# Values estimated by a neural network for possibly hypothetical materials (not simulated directly)

formula  symmetry  method  ε1 at 633 nm
Au4GeSi3  Pm, No. 6  ML-r2SCAN meta-GGA  3.2